{"compound": "Al5O3(PO4)3", "space_group": "C2", "system": "O and Al on each other's sites, charge: 0", "method": "ML-r²SCAN", "total energy change on exchanging the positions of two nearby atoms [eV]": 9.94}
{"compound": "Tb2Hf2Te7", "space_group": "Fd-3m", "method": "ML-r²SCANh", "electronic contribution to the dielectric constant": 11.3}
{"compound": "Hf4OsSbN", "space_group": "Cmcm", "method": "ML-r²SCAN", "E_form [eV/atom]": -0.92}
{"compound": "a-Al2O3-HfO2-Y2O3 (37.5 mol% Al2O3 and 9.6 mol% Y2O3, balance HfO2)", "method": "ML-r²SCAN+rVV10", "remark": "a learned potential made the glass", "energy of formation from the elements [eV/atom]": -3.51}
{"compound": "trigonal CaMg2As2(0001)/orthorhombic CaCl2(010) heterointerface", "method": "ML-r²SCAN+rVV10 with HSE06 band edges", "valence band lineup (CaMg2As2 measured from CaCl2) [eV]": 4.10}
{"compound": "NaAcPd6O8", "space_group": "Pm-3", "method": "ML-r²SCAN", "estimated band gap [eV]": 0.00}
{"compound": "In0.5Al0.0625Ga0.4375As/Zn0.1875Mg0.8125S0.625Te0.375 heterostructure (substrate: InAs(001))", "method": "ML-HSE06 + spin-orbit coupling", "remark": "this method failed a lab check", "conduction band lineup (Zn0.1875Mg0.8125S0.625Te0.375 measured from In0.5Al0.0625Ga0.4375As) [eV]": 1.20}
{"compound": "Zr2Cu2Ga3", "space_group": "I4/mmm", "method": "ML-r²SCAN", "E_form [eV/atom]": -0.45}
{"compound": "V(110) deposited on rock salt-structured KBr(110)", "method": "ML-r²SCAN+rVV10", "remark": "this method failed a lab check", "work of separation [J/m2]": 0.66}
{"compound": "Nb5Tl15S6O4", "space_group": "R3m", "method": "ML-rev-vdW-DF2", "E_form [eV/atom]": -0.84}
{"compound": "Ir (iridium)", "space_group": "Fm-3m", "system": "lanthanum dissolved at low concentration", "method": "ML-r²SCAN", "impurity solution energy relative to its pure element [eV]": 1.77}
{"compound": "YbI2", "space_group": "Pbca", "method": "ML-r²SCAN", "K0 [GPa]": 22.2}
{"compound": "KFeTiS3", "space_group": "Cmcm", "system": "neutral K vacancy (V_{K}), μ_K at the K-rich limit", "method": "ML-r²SCAN", "E_form [eV]": 2.46}
{"compound": "Y in Ti at 900 K", "method": "ML-r²SCAN", "grain-boundary segregation free energy ΔG_seg [eV]": -0.25}
{"compound": "amorphous B1O1.09N0.27 on monolayer WSe2", "method": "ML-r²SCAN with hybrid band edges", "remark": "a learned potential made the glass; this method failed a lab check", "CBO (barrier for electrons) [eV]": 2.58}
{"compound": "Bi(0001) deposited on W-terminated CuAl2-structured W2B(001)", "method": "ML-r²SCAN+rVV10", "remark": "this method failed a lab check", "work of separation [J/m2]": 1.90}
{"compound": "a-Ta2O5-WO3-Nb2O5 (42.5 mol% WO3 and 11 mol% Nb2O5, balance Ta2O5)", "method": "ML-r²SCAN", "remark": "a learned potential made the glass", "zero-frequency dielectric constant": 17.1}
{"compound": "a-B2O3-SiO2-Al2O3 (26.3 mol% B2O3 and 24.1 mol% Al2O3, balance SiO2)", "method": "ML-r²SCAN with HSE06's shift", "remark": "a learned potential made the glass; this method failed a lab check", "estimated optical gap E_opt from Tauc extrapolation [eV]": 6.98}
{"compound": "MgGa3GeN5", "space_group": "Cmc2_1", "system": "T/K = 300", "method": "ML-r²SCAN", "monoisotopic lattice thermal conductivity [W/(m K)]": 94}
{"compound": "a-S40Ge34Te14Sn12", "method": "ML-r²SCAN+rVV10", "remark": "a learned potential made the glass", "energy of formation from the elements [eV/atom]": -0.19}
{"compound": "ordered La3GeTe0.5Se1.5", "space_group": "P-43n", "method": "ML-HSE06", "estimated band gap [eV]": 0.00}
{"compound": "Sr2GeO4", "space_group": "Pna21", "system": "interstitial H", "method": "an ML model of the study of a defect (r²SCAN, against HSE06's band edges)", "remark": "further charges may be stable", "defect formation energy at mid-gap under the most favorable growth conditions [eV]": 0.55}
{"compound": "ordered MgGa0.5Al0.5O2", "space_group": "P-3m1", "method": "ML-r²SCAN", "electronic contribution to the dielectric constant": 4.52}
{"compound": "MgS0.5Te0.5/Si0.15625Ge0.84375 on Si0.5Ge0.5(001)", "method": "ML-HSE06 + spin-orbit coupling", "remark": "this method failed a lab check", "conduction band lineup (Si0.15625Ge0.84375 measured from MgS0.5Te0.5) [eV]": -0.23}